Output of a DFT surrogate for known or invented materials:

Calculations on InMg3O14Sr2Ti4 (P-1) with ML-r2SCAN shifted to the HSE06 gap yield a refractive index at 589 nm of 1.93. With ML-r2SCAN+rVV10 shifted to the HSE06 gap, we obtain for CoRb2Se2 (Ibam) a refractive index at 589 nm of 2.10.